Estimates for ideal, clean interfaces

Crystal  Functional  Remark  Result
RuO2 (101)/TaBO4 (110) interface  ML-r2SCAN+rVV10  this method failed a lab check: work of separation  separation work 1.64 J m-2
ZnP2 (001)/rhombohedral GeTe (11-20) interface  ML-r2SCAN+rVV10  -  separation work 0.49 J m-2
Hf(0001) on C(110) (diamond structure)  ML-r2SCAN+rVV10  this method failed its lab check  ideal work of separation (W_sep) 5.8 J m-2
tetragonal BaTiO3 (110)/GaP (100) interface  ML-r2SCAN+rVV10  -  separation work 1.15 J m-2
RuAl (110)/SrCl2 (111) interface  ML-r2SCAN+rVV10  this method failed a lab check: work of separation  separation work 0.6 J m-2
P6/mmm NbAu2(11-20) on Ibam Ti6Ge5(010)  ML-r2SCAN+rVV10  -  separation work 3.51 J m-2
TiO (201)/bcc W (110) interface  ML-r2SCAN+rVV10  -  separation work 3.48 J m-2
HgCdO2 (11-1)/YOF (0001) interface  ML-r2SCAN+rVV10  -  separation work 0.55 J m-2
KN3 (100)/CaO2H2 (0001) interface  ML-r2SCAN+rVV10  -  separation work 0.35 J m-2
Cmcm SrSn(010) on F-43m ZnTe(111)B  ML-r2SCAN+rVV10  this method failed a lab check: work of separation  separation work 0.9 J m-2
Pt (111) in contact with Y-terminated YB2 (0001)  ML-r2SCAN+rVV10  this method has passed no lab check, and failed one on pairs that react  ideal work of separation (W_sep) 4.83 J m-2
Sn (100)/Co3O4 (111) interface  ML-r2SCAN+rVV10  this method failed a lab check: work of separation  separation work 2.14 J m-2